Nb6Si6Sb3Te19Pd3 (space group P3m1, no. 156) / ML-DFT-HSE06 / predicted Eg 0.06 eV
C20H20AgF6N4P (space group I-4, no. 82) / ML-DFT-HSE06 / predicted Eg 4.31 eV
C12H12BrNO5 (space group Cmcm, no. 63) / ML-DFT-HSE06 / predicted Eg 3.74 eV
PbKPO4 (space group P21/m, no. 11) / ML-DFT-HSE06 / predicted Eg 5.01 eV
AuRb2Fr3ICl3 (space group P-3m1, no. 164) / ML-DFT-HSE06 / predicted Eg 3.82 eV
SrZr3C2N2 (space group R-3m) / ML-DFT-HSE06 / predicted Eg 0.00 eV
Ag3O2S (space group Cmcm, no. 63) / ML-DFT-HSE06 / predicted Eg 0.00 eV
NaFrO (space group R3m, no. 160) / ML-DFT-HSE06 / predicted Eg 2.33 eV
Nb3InCdHgTl2O14 (space group P-1, no. 2) / ML-DD-RSH-CAM with spin-orbit coupling / predicted Eg 3.01 eV
Cs3TaO4 (space group Pmmn) / ML-DFT-HSE06 / predicted Eg 5.05 eV
Cd2CaO3 (space group P-3m1) / ML-DFT-HSE06 / predicted Eg 2.47 eV
PtGeO4 (space group Cmmm, no. 65) / ML-DFT-HSE06 / predicted Eg 1.79 eV